Output of a DFT surrogate for known or invented materials:

ML-r2SCAN+U and HSE06 run on MnFeF₆ (P3) finished: ionic permittivity = 5.0
ML-r2SCAN and r2SCAN+rVV10 run on K₈GeSb₄ (Fd3̄m) finished: ionic permittivity = 3.00